Estimated by a model fitted to DFT

Calculations on K on the Al site complexed with Nb on the La site in rhombohedral perovskite LaAlO3 with ML-estimated HSE06 (remark: shallow levels aren't counted) yield an acceptor level (-/0) below Ec of 1.84 eV. Calculations on P on the In site complexed with P on the O site in bixbyite In2O3 with ML-HSE06 (remark: shallow levels aren't counted) yield a transition level (5+/7+) below Ec of 1.89 eV. With ML-HSE06, we obtain for Na on the Cu site complexed with Re on the Cu site in cubic Cu2O (Pn-3m, No. 224) (remark: shallow levels aren't counted) a donor level (0/+) below Ec of 0.36 eV. Calculations on F on the N site complexed with Y on the Ga site in GaN with ML-estimated HSE06 (remark: shallow levels aren't counted) yield a transition level (0/2+) below Ec of 0.66 eV. With surrogate HSE06, we obtain for Se on the N site complexed with Sn on the Si site in β-Si3N4 (remark: shallow levels aren't counted) a transition level (-/+) below Ec of 2.59 eV. Calculations on C on the Si site complexed with Y on the Si site in sinoite (Si2N2O) with ML-HSE06 (remark: shallow levels aren't counted) yield a transition level (3-/-) below Ec of 0.73 eV. With ML-HSE06, we obtain for Bi on Ge's site next to interstitial Mn in diamond-cubic Ge (Fd-3m) (remark: shallow levels aren't counted) a double donor level (+/2+) below Ec of 0.4 eV. Calculations on Re on the Hf site complexed with Si on the O site in orthorhombic HfO2 (Pca2_1, No. 29) with ML-HSE06 (remark: shallow levels aren't counted) yield a transition level (5+/7+) below Ec of 4.25 eV. Calculations on Lu on the In site complexed with an interstitial C atom in InP with ML-estimated HSE06 (remark: shallow levels aren't counted) yield an acceptor level (-/0) below Ec of 0.11 eV. Calculations on C on Zr's site next to Ni on Zr's site in monoclinic ZrO2 (P21/c) with ML-HSE06 (remark: shallow levels aren't counted) yield a transition level (6-/4-) below Ec of 0.08 eV. With estimated HSE06, we obtain for As on the Ga site complexed with an interstitial Cl atom in β-Ga2O3 (C2/m, No. 12) (remark: shallow levels aren't counted) a double donor level (+/2+) below Ec of 1.97 eV. Calculations on Be on B's site next to interstitial Cu in BN (F-43m) with estimated HSE06 (remark: shallow levels aren't counted) yield a transition level (2-/0) below Ec of 0.17 eV. Calculations on Ti on Al's site next to interstitial Fe in alpha-Al2O3 (R-3c) with ML-estimated HSE06 (remark: shallow levels aren't counted) yield an acceptor level (-/0) below Ec of 1.93 eV. Calculations on a C-on-Si antisite defect complexed with Ga on the Si site in 3C-SiC with estimated HSE06 (remark: shallow levels aren't counted) yield an acceptor level (-/0) below Ec of 1.74 eV. With ML-estimated HSE06, we obtain for a substitutional P dopant complexed with a substitutional Pd dopant in Si (remark: shallow levels aren't counted) an acceptor level (-/0) below Ec of 0.13 eV. With surrogate HSE06, we obtain for C on the O site complexed with Nb on the Sc site in C-type Sc2O3 (remark: shallow levels aren't counted) a transition level (0/2+) below Ec of 3.16 eV. Calculations on C on the Ga site complexed with an interstitial H atom in GaAs with ML-predicted HSE06 (remark: shallow levels aren't counted) yield a transition level (0/2+) below Ec of 1.1 eV. With ML-estimated HSE06, we obtain for Ag on Si's site next to Be on Hf's site in HfSiO4 (I41/amd) (remark: shallow levels aren't counted) a transition level (4-/3-) below Ec of 4.12 eV. With ML-predicted HSE06, we obtain for As on the Sn site complexed with C on the O site in cassiterite (SnO2) (remark: shallow levels aren't counted) a transition level (+/3+) below Ec of 0.73 eV. With surrogate HSE06, we obtain for B on the Ge site complexed with Be on the Ge site in quartz-type GeO2 (remark: shallow levels aren't counted) an acceptor level (-/0) below Ec of 3.35 eV. With ML-estimated HSE06, we obtain for Be on the Ti site complexed with an interstitial C atom in rutile (TiO2) (remark: shallow levels aren't counted) a double acceptor level (2-/-) below Ec of 0.39 eV.